Estimates, from a fitted model

# ML-estimated bulk modulus B [GPa]; ML-estimated thermal expansion coefficient α [×10⁻⁶ K⁻¹]; ML-estimated enthalpy of formation [eV/atom]; ML-estimated atomic volume [Å³ per atom]
CsFeI3 (cesium iron iodide): 13.4, 30.5, -0.99, 38.9
Ca3Ir2O7 (calcium iridium oxide): 156, 9.6, -2.15, 12.19
Ga4Co [I4/mmm]: 93, 15.0, -0.22, 16.21
AgInSi2Te6: 30.1, 12.4, -0.24, 29.9
Ti-V compound Ti0.14V0.86: 147, 8.9, -0.04, 14.26
Ca2FeH6 (calcium iron hydride): 62, 15.8, -0.57, 9.69
MgCo4P12 (magnesium cobalt phosphide): 144, 8.3, -0.46, 14.13
CdIrS3 [Pnma]: 100, 8.2, -0.53, 18.52
Rb7Ir2Cl15 (rubidium iridium chloride): 14.3, 35.0, -1.61, 29.6
IrSrO2Br: 66, 14.4, -1.78, 17.99
PH3 [P-3c1]: 5.1, 28.1, 0.02, 13.70
TeAl2: 41.1, 10.5, -0.29, 26.1
Ti0.83V0.17S (titanium vanadium sulfide): 125, 12.4, -1.46, 15.23
Zr-Ti-Mn-Nb compound ZrTiMnNb: 127, 9.3, -0.10, 17.43
Zn4SO3: 117, 6.0, -1.59, 13.78
CsDy2Cl7 (cesium dysprosium chloride): 21.3, 28.2, -2.58, 29.6